These calculated values have been blurred a little, so none is exact.

The approximate r2SCAN meta-GGA number for the (+1/0) thermodynamic transition level above the valence band edge of substitutional O on the N site paired with an Al monovacancy in aluminum nitride is 0.41 eV.
For reference, the approximate r2SCAN meta-GGA formation energy ΔE_f per vacancy for In migration by the vacancy mechanism in Pt (Fm-3m, fcc, on Pt's site, paired with a vacancy of Pt) is about 0.59 eV.
For diffusion of interstitial N in tetragonal zirconium dioxide (triply positive) (remark: The lowest form's or the saddle's largest moves, in the smaller cell and then in HSE06, add up to over 0.8 Å, so HSE06's value is less sure), the migration barrier for 3D percolation expected from approximate HSE06 hybrid DFT is 1.07 eV.
For AlN on GaN(0001) with F incorporated interstitially at the interface (impurity sheet density 2.85×10¹⁴ cm⁻²), the E_seg (relative to bulk AlN) expected from approximate HSE06 hybrid DFT is about 0.3 eV.
According to approximate r2SCAN+rVV10, the unrelaxed separation energy per unit area for a PtTe contact to ML α-In2Se3 (octahedral In down) equals about 0.4 J/m^2.
Evaluating the Schottky barrier Φ_n for Pnma Ru2Si(100) on Cmcm MgTi2O5(001) (remark: this method failed a lab check: a barrier's change between two metals on one substrate) with approximate r2SCAN+rVV10 with HSE06 band edges gives about 1.0 eV.
